| formula | space group | method | states at Fermi level with spin-orbit coupling [per eV per atom] |
|---|---|---|---|
| Ir₄Al₁₃ | C2/m | ML-DFT (r2SCAN) | 0.205 |
| Nd₃Pd₃Bi₄ | I4̄3d | ML-r²SCAN+rVV10 | 0.69 |
| La₁₆VIr₃ | I4̄2m | ML-r²SCAN+rVV10 | 1.06 |
| MgPd₁₄Te | P4/mmm | ML-DFT (r2SCAN) | 1.09 |
| La2MnIr3Sn4 | P-4m2 | ML-DFT (r2SCAN) | 0.614 |
| Se₄Pt₂Cu | P1̄ | ML-DFT (r2SCAN) | 0.223 |
| YbV₁₄Cr₂Ir₂ | Fd3̄m | ML-DFT (r2SCAN) | 0.88 |
| LaIr₂As | Cmcm | ML-DFT (r2SCAN) | 0.383 |
| NiPd2Pt | P4mm | ML-DFT (r2SCAN) | 0.83 |
| Au₂AgV | P4/mmm | ML-DFT (r2SCAN) | 0.428 |
| LaRh2SbP | P4/nmm | ML-DFT (r2SCAN) | 0.480 |
| Sr3Au4Ge4 | Immm | ML-DFT (r2SCAN) | 0.425 |